Properties predicted by machine learning for real and hypothetical materials.

## bilayer AuAgCl4
ML-r²SCAN+rVV10 results
remark: this method failed a lab check
separation energy per unit area: 0.23 J m⁻²

## Cu2Si2GeSb3PdC4 [Cm], (110) face
ML-r²SCAN+rVV10 results
γ_surf: 1.2 J m⁻²

## amorphous Mo74Si26 oxide
ML-r2SCAN results
remark: a learned potential made the glass
static relative permittivity εr: 10

## amorphous Hf0.8Al0.2O1.63N0.18 on GaN
ML-r²SCAN with hybrid band edges results
remark: a learned potential made the glass; this method failed a lab check
conduction band discontinuity ΔEc (positive if higher in Hf0.8Al0.2O1.63N0.18): 1.7 eV

## Pb2V3O9 [P1], neutral O-site vacancy, oxygen-rich environment
ML-r2SCAN results
formation energy: 3.4 eV

## single-layer BiOI supported on Pt(110)
ML-r²SCAN+rVV10 with HSE06 band edges results
remark: this method failed a lab check
n-type Schottky barrier: -0.3 eV

## amorphous Si0.71B0.18La0.11O1.443N0.275
ML-r2SCAN results
remark: a learned potential made the glass
static relative permittivity εr: 6.3

## amorphous Ta45Lu22Si19Ge14 oxide
ML-r2SCAN results
remark: a learned potential made the glass
static relative permittivity εr: 12

## LiTi2N3 [Cmc21], (010) face, from the bulk band edges
ML-r2SCAN results
ionization potential: 4.7 eV

## SrNi2Al9 [I41/amd]
ML-r2SCAN results
intrinsic resistivity at 300 K: 32 μΩ-cm

## Li2MgHgP2 [I-42d]
ML-r²SCAN+rVV10 results
directionally averaged lattice thermal conductivity κl at 300 K for a monoisotopic composition (Peierls–Boltzmann equation, r2SCAN): 1.8 W/(m K)

## amorphous (ZrO2)0.55(SiO2)0.45
ML-r²SCAN+rVV10 results
remark: a learned potential made the glass
formation energy per atom: -3.3 eV/atom

## largely disordered InPd on amorphous Al2O3 with 2 O/nm² between them
ML-r2SCAN results
remark: a learned potential made the glass
work of separation W_sep without relaxation: 2.0 J m⁻²

## CdSe(0001) with an YSi overlayer
ML-r2SCAN results
interface energy per unit area: -1.4 J m⁻²

## MnTi2Te6 [P-3m1]
ML-r²SCAN+rVV10 results
bulk elastic modulus: 31 GPa

## AlN(10-10) with a Mo2S3 overlayer
ML-r2SCAN results
interface energy per unit area: 2.0 J m⁻²

## amorphous As43La40Sc17 oxide
ML-r2SCAN results
remark: a learned potential made the glass
estimated Eg including tail states: 3.9 eV

## CoHf2TiO6 [R3]
ML-r²SCAN+U results
hole mass: 16 m_0

## SiO2(001) [I-42d]/cuprite Cu2O(110) junction
ML-r²SCAN+rVV10 with HSE06 band edges results
valence band discontinuity ΔEv (positive if higher in SiO2): -3.8 eV

## HfO2 [P42/nmc], F on O's site
ML-r²SCAN with HSE06 band edges results
remark: further charges may be stable
donor level (0/+) above Ev: 5.9 eV

## Cs7Co4O8 [C2/c]
ML-r²SCAN+rVV10 results
hole mass: 24 m_0

## ZnO/InxAl1−xN (x = 0.0625) heterostructure, (10−10) orientation, at the in-plane lattice constant of GaN
ML-HSE06 + spin-orbit coupling results
remark: this method failed a lab check
conduction band discontinuity ΔEc (positive if higher in In0.0625Al0.9375N): 1.2 eV

## Ta2O5(111) (B-type pentoxide structure)/Sn(100) interface
ML-r²SCAN+rVV10 with HSE06 band edges results
n-type Schottky barrier: 1.0 eV

## amorphous Ge42As10Te48 (at.%)
ML-r²SCAN+rVV10 results
remark: a learned potential made the glass
modulus of elasticity in tension: 28 GPa